At the ML model of a dielectric-dependent hybrid with spin–orbit coupling level, the interface of SrSn0.25Ti0.75O3 with SrTiO3 on Ca0.5Pb0.5HfO3(001) (remark: this method failed a lab check) shows a conduction band discontinuity ΔEc (positive if higher in SrTiO3) of -0.1 eV.
According to an ML model of a dielectric-dependent hybrid with spin–orbit coupling, the interface of PbSn0.5Ti0.5O3 with SrSnO3 on NdScO3(001) (remark: this method failed a lab check) has a conduction band discontinuity ΔEc (positive if higher in SrSnO3) of -0.1 eV.
According to an ML model of a dielectric-dependent hybrid with spin–orbit coupling, the interface of β-AlIn0.5Ga0.5O3 with β-In0.5Ga1.5O3 on β-Ga2O3(001) (remark: this method failed a lab check) has a conduction band discontinuity ΔEc (positive if higher in β-In0.5Ga1.5O3) of -0.4 eV.
According to an ML model of a dielectric-dependent hybrid with spin–orbit coupling, the interface of KNbO3 with Sr0.5Pb0.5HfO3 on SrHfO3(001) (remark: this method failed a lab check) has a conduction band discontinuity ΔEc (positive if higher in Sr0.5Pb0.5HfO3) of 2.1 eV.
At the ML model of a dielectric-dependent hybrid with spin–orbit coupling level, K0.5Na0.5SbO3/CaSnO3 on CaTiO3(001) (remark: this method failed a lab check) shows a conduction band discontinuity ΔEc (positive if higher in CaSnO3) of 2.5 eV.
At the ML model of a dielectric-dependent hybrid with spin–orbit coupling level, Sr0.5Pb0.5Zr0.75Hf0.25O3/K0.5Ag0.5NbO3 on BaHf0.5Sn0.5O3(001) (remark: this method failed a lab check) shows a conduction band discontinuity ΔEc (positive if higher in K0.5Ag0.5NbO3) of -2.1 eV.
According to an ML model of a dielectric-dependent hybrid with spin–orbit coupling, BiGaO3/NaNbO3 on SrTiO3(001) (remark: this method failed a lab check) has a conduction band discontinuity ΔEc (positive if higher in NaNbO3) of -0.6 eV.
According to an ML model of a dielectric-dependent hybrid with spin–orbit coupling, the interface of β-Al1.25Ga0.75O3 with β-In0.25Ga1.75O3 on β-Ga2O3(−201) (remark: this method failed a lab check) has a conduction band discontinuity ΔEc (positive if higher in β-In0.25Ga1.75O3) of -1.1 eV.
At the ML model of a dielectric-dependent hybrid with spin–orbit coupling level, CaSn0.75Ge0.25O3/SrZrO3 on AgNbO3(001) (remark: this method failed a lab check) shows a conduction band discontinuity ΔEc (positive if higher in SrZrO3) of 1.4 eV.
At the ML model of a dielectric-dependent hybrid with spin–orbit coupling level, the interface of LaInO3 with SrZrO3 on K0.5Ag0.5NbO3(001) (remark: this method failed a lab check) shows a conduction band discontinuity ΔEc (positive if higher in SrZrO3) of 0.2 eV.
According to an ML model of a dielectric-dependent hybrid with spin–orbit coupling, the interface of LaYO3 with BaSnO3 on SrTiO3(001) (remark: this method failed a lab check) has a conduction band discontinuity ΔEc (positive if higher in BaSnO3) of -3.9 eV.
According to an ML model of a dielectric-dependent hybrid with spin–orbit coupling, the interface of KTaO3 with NaSbO3 on SrTiO3(001) (remark: this method failed a lab check) has a conduction band discontinuity ΔEc (positive if higher in NaSbO3) of -1.0 eV.
According to an ML model of a dielectric-dependent hybrid with spin–orbit coupling, the interface of YInO3 with CaSnO3 on NdScO3(001) (remark: this method failed a lab check) has a conduction band discontinuity ΔEc (positive if higher in CaSnO3) of -1.1 eV.
According to an ML model of a dielectric-dependent hybrid with spin–orbit coupling, AgNb0.5Sb0.5O3/SrZrO3 on GdScO3(001) (remark: this method failed a lab check) has a conduction band discontinuity ΔEc (positive if higher in SrZrO3) of 1.9 eV.
At the ML model of a dielectric-dependent hybrid with spin–orbit coupling level, the interface of β-Al0.75Ga1.25O3 with β-In0.5Ga1.5O3 on β-Ga2O3(−201) (remark: this method failed a lab check) shows a conduction band discontinuity ΔEc (positive if higher in β-In0.5Ga1.5O3) of -0.8 eV.
According to an ML model of a dielectric-dependent hybrid with spin–orbit coupling, Ba0.5Ca0.5HfO3/KNbO3 on SrSnO3(001) (remark: this method failed a lab check) has a conduction band discontinuity ΔEc (positive if higher in KNbO3) of -2.7 eV.
According to an ML model of a dielectric-dependent hybrid with spin–orbit coupling, the interface of β-In0.5Ga1.5O3 with β-Al0.5Ga1.5O3 on β-Al0.25In0.25Ga1.5O3(−201) (remark: this method failed a lab check) has a conduction band discontinuity ΔEc (positive if higher in β-Al0.5Ga1.5O3) of 0.4 eV.
According to an ML model of a dielectric-dependent hybrid with spin–orbit coupling, the interface of β-Al0.25In0.25Ga1.5O3 with β-InGaO3 on β-Al0.25Ga1.75O3(−201) (remark: this method failed a lab check) has a conduction band discontinuity ΔEc (positive if higher in β-InGaO3) of -0.6 eV.
According to an ML model of a dielectric-dependent hybrid with spin–orbit coupling, the interface of β-Al0.25In0.5Ga1.25O3 with β-Al1.5Ga0.5O3 on β-Al0.25Ga1.75O3(−201) (remark: this method failed a lab check) has a conduction band discontinuity ΔEc (positive if higher in β-Al1.5Ga0.5O3) of 1.3 eV.
At the ML model of a dielectric-dependent hybrid with spin–orbit coupling level, the interface of KTaO3 with YLuO3 on BaTiO3(001) (remark: this method failed a lab check) shows a conduction band discontinuity ΔEc (positive if higher in YLuO3) of 3.1 eV.
At the ML model of a dielectric-dependent hybrid with spin–orbit coupling level, the interface of LaGaO3 with CaHfO3 on K0.5Ag0.5TaO3(001) (remark: this method failed a lab check) shows a conduction band discontinuity ΔEc (positive if higher in CaHfO3) of 0.8 eV.
According to an ML model of a dielectric-dependent hybrid with spin–orbit coupling, the interface of BiAlO3 with Ba0.5Sr0.5HfO3 on SrTiO3(001) (remark: this method failed a lab check) has a conduction band discontinuity ΔEc (positive if higher in Ba0.5Sr0.5HfO3) of 2.2 eV.
According to an ML model of a dielectric-dependent hybrid with spin–orbit coupling, the interface of β-AlIn0.25Ga0.75O3 with β-Al1.25In0.5Ga0.25O3 on β-Ga2O3(−201) (remark: this method failed a lab check) has a conduction band discontinuity ΔEc (positive if higher in β-Al1.25In0.5Ga0.25O3) of 0.0 eV.
At the ML model of a dielectric-dependent hybrid with spin–orbit coupling level, LaScO3/SrSn0.25Ti0.75O3 on LaIn0.5Lu0.5O3(001) (remark: this method failed a lab check) shows a conduction band discontinuity ΔEc (positive if higher in SrSn0.25Ti0.75O3) of -2.5 eV.
At the ML model of a dielectric-dependent hybrid with spin–orbit coupling level, the interface of Ca0.5Pb0.5Sn0.75Ti0.25O3 with KTa0.75Nb0.25O3 on SrTiO3(001) (remark: this method failed a lab check) shows a conduction band discontinuity ΔEc (positive if higher in KTa0.75Nb0.25O3) of -1.3 eV.
At the ML model of a dielectric-dependent hybrid with spin–orbit coupling level, the interface of β-AlGaO3 with β-Al0.5In0.25Ga1.25O3 on β-Al1.25In0.5Ga0.25O3(001) (remark: this method failed a lab check) shows a conduction band discontinuity ΔEc (positive if higher in β-Al0.5In0.25Ga1.25O3) of -0.7 eV.
At the ML model of a dielectric-dependent hybrid with spin–orbit coupling level, the interface of PbZr0.25Hf0.75O3 with BiScO3 on SrTiO3(001) (remark: this method failed a lab check) shows a conduction band discontinuity ΔEc (positive if higher in BiScO3) of 0.5 eV.
At the ML model of a dielectric-dependent hybrid with spin–orbit coupling level, SrZr0.75Hf0.25O3/Ba0.5Ca0.5ZrO3 on KTaO3(001) (remark: this method failed a lab check) shows a conduction band discontinuity ΔEc (positive if higher in Ba0.5Ca0.5ZrO3) of -0.4 eV.
At the ML model of a dielectric-dependent hybrid with spin–orbit coupling level, the interface of La0.5Bi0.5Sc0.25Lu0.75O3 with Ba0.5Ca0.5Zr0.25Hf0.75O3 on BaSnO3(001) (remark: this method failed a lab check) shows a conduction band discontinuity ΔEc (positive if higher in Ba0.5Ca0.5Zr0.25Hf0.75O3) of 0.6 eV.
According to an ML model of a dielectric-dependent hybrid with spin–orbit coupling, β-In0.5Ga1.5O3/β-Ga2O3 on β-Ga2O3(010) (remark: this method failed a lab check) has a conduction band discontinuity ΔEc (positive if higher in β-Ga2O3) of 0.5 eV.
According to an ML model of a dielectric-dependent hybrid with spin–orbit coupling, the interface of Sr0.5Pb0.5Hf0.75Sn0.25O3 with KTa0.25Nb0.75O3 on LaSc0.5In0.5O3(001) (remark: this method failed a lab check) has a conduction band discontinuity ΔEc (positive if higher in KTa0.25Nb0.75O3) of -2.0 eV.
At the ML model of a dielectric-dependent hybrid with spin–orbit coupling level, YGaO3/AgSbO3 on NdGaO3(001) (remark: this method failed a lab check) shows a conduction band discontinuity ΔEc (positive if higher in AgSbO3) of -4.0 eV.